According to ML-r²SCAN+rVV10, R-3m PtTe(0001) on Cmcm NiB(010) (remark: this method failed a lab check) has a work of separation W_sep of 1.15 J/m². At the ML-r²SCAN+rVV10 level, K₃Sb₃As₂ (No. 166) (absolute temperature 300 K) shows a lattice contribution to thermal conductivity in the isotopically pure limit of 0.59 W/mK.